Ca2NbGa4Cu2Au2 (R-3m) was studied in ML-r2SCAN meta-GGA, where its ħω_p equals 3.79 eV. the a-Lu₀.₆Si₀.₄O₁.₇–GaN interface was studied in ML-r2SCAN with hybrid band edges (remark: a learned potential made the glass; this method failed a lab check), where its electron injection barrier equals 2.52 eV. Within ML-r2SCAN on a learned potential's paths, Ga migration by the interstitial mechanism in Sr2Ga3Al (Fmmm) (path: the easiest) is found to have a migration energy ΔE_m of 0.58 eV. Within ML-r2SCAN+rVV10, Sc₂GeTe₄ (I4̄2d, #122) is found to have a K_0 of 43.4 GPa. Nb on Mo's site in Y2Mo4O15 (P21/c) was studied in ML-r2SCAN with HSE06 band edges (remark: further charges may be stable), where its trap level E_t − E_v (+1/0) equals 1.44 eV. Ti4Ru2Pb6W3O14 (I4/mmm) was studied in ML-r2SCAN meta-GGA, where its ΔH_f equals -1.87 eV/atom. Within ML-DFT-LDA, the (010) surface of Sr18Si2Ge4HN2 (Pmmn) is found to have an electron work function of 2.62 eV. Within an ML model of the study of a defect (r2SCAN+rVV10, against HSE06's band edges), a Zn_In center in CdIn₂SiAs₄ (I4̄2m, #121) (remark: further charges may be stable) is found to have a defect formation energy (DFE) with E_F at the center of the band gap, under defect-favoring growth conditions of 0.26 eV. Dilute-limit Zr incorporation in bismuth (R3̄m, #166) was studied in ML-r2SCAN+rVV10, where its heat of solution with respect to the pure elemental solute equals 0.82 eV. Within ML-HSE06 + SOC, the junction between AlP₁₋ₓSbₓ (x = 0.4375) and Al₀.₆₂₅Ga₀.₃₇₅As₀.₅₆₂₅Sb₀.₄₃₇₅, coherently strained to (001)-oriented GaSb (remark: this method failed a lab check) is found to have a barrier height for holes going from AlP₀.₅₆₂₅Sb₀.₄₃₇₅ to Al₀.₆₂₅Ga₀.₃₇₅As₀.₅₆₂₅Sb₀.₄₃₇₅ of -0.19 eV. P63/mmc C(0001) on Fm-3m CaS(100) was studied in ML-r2SCAN+rVV10 (remark: this method failed a lab check), where its ideal work of separation equals 0.32 J/m². La2Tb2SmGaO9 (Pnma) was studied in ML-r2SCAN+rVV10, averaged at 300 K, where its mean hole effective mass m_h* equals 2.20 mₑ. A dilute Ti solute in Al (I41/amd) was studied in ML-r2SCAN meta-GGA, where its heat of solution with respect to the pure elemental solute equals -1.10 eV. a P6₃/mmc Pm(0001) contact to Fm3̄m MgO(100) was studied in ML-r2SCAN+rVV10 with HSE06 band edges (remark: this method failed a lab check; 4f levels left out), where its electron barrier height equals 1.97 eV. Within ML-HSE06 hybrid DFT, the (010) surface of HgTcF6 (C2/m) (from the bulk band edges) is found to have an ionisation energy of 8.86 eV. a Cr(110) coating on Mo₂N(001) was studied in ML-r2SCAN+rVV10 (remark: this method failed a lab check), where its ideal work of separation equals 3.82 J/m². Na₆CrInO₈ (Fmm2, #42) was studied in ML-r2SCAN+U and HSE06, where its static dielectric constant equals 8.2. Dilute-limit Mo incorporation in bcc niobium was studied in ML-r2SCAN meta-GGA, where its heat of solution with respect to the pure elemental solute equals -0.27 eV. Within ML-r2SCAN+rVV10 with HSE06 band edges, a Pm3̄m Sc₃InN(100) contact to I4/m Ga₂Te₅(121) (remark: this method failed a lab check) is found to have an electron barrier height of 0.62 eV. Within ML-r2SCAN+rVV10 with HSE06 band edges, a Pnma PtSi(101) contact to P4₂/mnm MnO₂(100) (remark: this method failed a lab check) is found to have an electron barrier height of 0.29 eV. a-ZrO₂ with an AuTc metal gate was studied in ML-r2SCAN meta-GGA (remark: a learned potential made the glass; this method failed a lab check), where its eWF equals 4.52 eV. The (011) surface of Be2CO4 (Pnma) was studied in ML-r2SCAN meta-GGA, where its surface formation energy equals 0.77 J/m². Within ML-r2SCAN+rVV10, amorphous Ge69Ni19Ga12 oxide (remark: a learned potential made the glass) is found to have a Young's modulus of 58 GPa. an I4₁md NbAs(001)/I4₁/a CaZnF₄(101) junction was studied in ML-r2SCAN+rVV10 (remark: this method failed a lab check), where its ideal work of separation equals 1.95 J/m².